Crystal & Space group & Case & Functional & Remark & Ionization potential [eV] \\
\hline
Cs$_3$P$_7$ (10$\bar{1}$1) & R3 & from the bulk band edges & ML-r2SCAN+rVV10 & - & 3.67 \\
CdNpCl6 & C2/m & (001) surface, from the bulk band edges & ML-r2SCAN+rVV10 & - & 7.49 \\
RuSbAs (1 1 0) & P2$_1$/c & from the bulk band edges & ML-HSE & - & 5.17 \\
Sr$_4$Hf$_6$CoO$_{17}$ (3 1 $\bar{1}$) & C2/m & from the bulk band edges & ML-r²SCAN & - & 5.05 \\
mercury(II) chloride (1 1 0) & P4/n & from the bulk band edges & ML-HSE & - & 8.28 \\
barium thioaluminate (0 0 1) & P2$_1$/m & from the bulk band edges & ML-HSE & - & 3.61 \\
Mg2BeZnHg4Te8(101) surface & P4/nmm, #129 & from the bulk band edges & ML-HSE & - & 5.64 \\
DyFeO3 & Pm-3m & (110) surface, from the bulk band edges & ML-HSE & 4f levels left out & 6.71 \\
Li$_2$SiTeO$_6$ (1 1 2) & Pnn2 & from the bulk band edges & ML-HSE & - & 9.07 \\
SrFe$_3$O(SbO$_4$)$_3$ (1 0 0) & P2$_1$/m & from the bulk band edges & ML-r2SCAN+U & - & 6.95 \\
LiBiP$_2$S$_6$ (0 0 1) & P2$_1$ & from the bulk band edges & ML-r²SCAN & - & 6.46 \\
Ca$_2$ScO$_3$Cl (1 0 0) & P4/nmm & from the bulk band edges & ML-r2SCAN+U & - & 5.13 \\